| formula | space group | functional | result |
|---|---|---|---|
| Tc8Zn8V3Hf9 | Immm | ML-r2SCAN | plasma frequency 2.47 eV |
| In2Pd2Mg | P-3m1 | ML-r2SCAN | plasma frequency 6.33 eV |
| GaPtNb2 | Pmmm | ML-r2SCAN | plasma frequency 5.52 eV |
| Pt4Ag9Zn3Ca12 | Pmn21 | ML-r2SCAN | plasma frequency 3.04 eV |
| Sn4Sr3Si2 | C2/m | ML-r2SCAN | plasma frequency 2.45 eV |
| BaGa2Pt2Pb3Au | Pn-3m | ML-r2SCAN | plasma frequency 3.91 eV |
| Sr8AsMo4 | C2/m | ML-r2SCAN+rVV10 | plasma frequency 1.69 eV |
| Ag8Mg2Sc | P42/mmc | ML-r2SCAN | plasma frequency 4.92 eV |
| V6YLa | R3m | ML-r2SCAN | plasma frequency 2.04 eV |
| Sc2Rh5Si | Pbam | ML-r2SCAN, from the Fermi surface | average plasma frequency 2.92 eV |
| Au4Pd5Sn | P4/mmm | ML-r2SCAN | plasma frequency 5.11 eV |
| RhIn2Y | P21/m | ML-r2SCAN | plasma frequency 4.00 eV |
| MgMo6N3S6 | C2/m | ML-r2SCAN | plasma frequency 1.84 eV |
| Y4RuIn | R-3m | ML-r2SCAN | plasma frequency 2.33 eV |
| Bi5NiZr8CeS2 | Cm | ML-r2SCAN | plasma frequency 1.86 eV |
| GaCr5 | P-62m | ML-r2SCAN | plasma frequency 2.17 eV |